Properties predicted by machine learning for possibly hypothetical materials (not calculations).

ML-r2SCAN+rVV10 and r2SCAN predicts that YBiSe3 (space group R3m) has a total infrared intensity of 1803 km/mol. ML-r²SCAN gives RhIrTb (space group Pnma) an interband ε2 (5 eV) of 8.4. ML-r2SCAN+rVV10 predicts that Sc<sub>2</sub>Ba<sub>2</sub>O<sub>2</sub>S<sub>3</sub> (space group C2/m) has a mean phonon frequency of 230 cm-1. ML-r2SCAN+rVV10 predicts that a nickel monoaluminide (110)/lanthanum oxybromide (001) junction has an interface dipole of 0.4 eV. ML-r²SCAN predicts that Be<sub>4</sub>P<sub>2</sub>S (space group I-4m2) has a distance to the next valence band of 0.00 eV. ML-r2SCAN+rVV10 predicts that SbSiS3 (space group R-3, #148) has a net moment of 0.00 μB per atom. ML-r²SCAN gives NiRhNb<sub>4</sub> (space group P4/mcc) a bulk over shear modulus of 3.2. ML-r2SCAN+SOC gives C<sub>8</sub>H<sub>24</sub>Cl<sub>2</sub>N<sub>2</sub>O (space group C2/c) a valence spin splitting coefficient α of 0.000 eV Å.